Surrogate-model predictions

formula & method & remark & work of separation [J/m²] \\
\hline
BaCl$_{2}$(100) (Pnma)/HfGeO$_{4}$(001) (I4$_{1}$/a) & ML-r2SCAN+rVV10 & - & 0.59 \\
CaAg(010) (Cmcm)/La$_{2}$BiO$_{2}$(101) (I4/mmm) & ML-r2SCAN+rVV10 & - & 1.45 \\
P-43m Cu3TaTe4(100) on P3121 BaZnO2(10-12) & ML-r2SCAN+rVV10 & - & 0.9 \\
Pm-3m PrMg(111) on Pm-3m VRh3(111) & ML-r2SCAN+rVV10 & - & 3.42 \\
LaRh$_{2}$(111) (Fd$\bar{3}$m)/LaH$_{2}$(111) (Fm$\bar{3}$m) & ML-r2SCAN+rVV10 & - & 1.82 \\
HfSiS(001) (P4/nmm)/TeO$_{2}$(100) (P4$_{1}$2$_{1}$2) & ML-r2SCAN+rVV10 & this method failed a lab check: work of separation & 0.24 \\
NdS$_{2}$(100) (P2$_{1}$/c)/MgO(100) (Fm$\bar{3}$m) & ML-r2SCAN+rVV10 & - & 0.59 \\
Nb(111) (Im$\bar{3}$m)/Sc$_{5}$Ge$_{3}$(0001) (P6$_{3}$/mcm) & ML-r2SCAN+rVV10 & - & 3.69 \\
TaNi$_{2}$(112) (I4/mmm)/Li(100) (Im$\bar{3}$m) & ML-r2SCAN+rVV10 & - & 2.51 \\
Pm-3m ZrRu(100) on Pm-3m VRh3(110) & ML-r2SCAN+rVV10 & - & 5.01 \\
LaNi$_{2}$(111) (Fd$\bar{3}$m)/Cu$_{2}$O(111) (Pn$\bar{3}$m) & ML-r2SCAN+rVV10 & this method failed a lab check: work of separation & 2.43 \\
ZnSiAs$_{2}$(110) (I$\bar{4}$2d)/ZrSe$_{2}$(0001) (P$\bar{3}$m1) & ML-r2SCAN+rVV10 & - & 0.22 \\
Fm-3m Rh(111) on Cmcm LaRh(001) & ML-r2SCAN+rVV10 & - & 3.43 \\
NdGa$_{2}$(0001) (P6/mmm)/BaSiN$_{2}$(010) (Cmce) & ML-r2SCAN+rVV10 & this method failed a lab check: work of separation & 0.88 \\
Bi$_{2}$Al$_{4}$O$_{9}$(100) (Pbam)/AlP(110) (F$\bar{4}$3m) & ML-r2SCAN+rVV10 & - & 1.3 \\
TiAl$_{3}$(112) (I4/mmm)/Si(110) (Fd$\bar{3}$m) & ML-r2SCAN+rVV10 & this method failed a lab check: work of separation & 2.63 \\
I4/mmm SrGa4(112) on Pm-3m FeRh(110) & ML-r2SCAN+rVV10 & - & 2.43 \\
P-4m2 InGaAs2(100) [zincblende (110)] on Pnma CaSnO3(001) & ML-r2SCAN+rVV10 & - & 1.25 \\
Ir(001) on a N-terminated Ta$_{2}$N(0001) (ε-Fe2N structure) substrate & ML-r2SCAN+rVV10 & this method has passed no lab check, and failed one on pairs that react & 3.43 \\
Co(100) (Fm$\bar{3}$m)/TiGa$_{3}$(112) (I4/mmm) & ML-r2SCAN+rVV10 & - & 3.72 \\
Pd$_{7}$Se$_{2}$(10$\bar{1}$) (P2$_{1}$/c)/SmSF(001) (P4/nmm) & ML-r2SCAN+rVV10 & this method failed a lab check: work of separation & 1.25 \\
Bi$_{2}$Ir$_{2}$O$_{7}$(111) (Fd$\bar{3}$m)/Ti$_{2}$C(111) (Fd$\bar{3}$m) & ML-r2SCAN+rVV10 & - & 5.71 \\
BiI$_{3}$(01$\bar{1}$2) (R$\bar{3}$)/BaWO$_{4}$(112) (I4$_{1}$/a) & ML-r2SCAN+rVV10 & - & 0.48 \\
BaNb$_{4}$O$_{6}$(001) (P4/mmm)/AlInAs$_{2}$(001) (P$\bar{4}$m2) [zincblende (100)] & ML-r2SCAN+rVV10 & this method failed a lab check: work of separation & 1.17 \\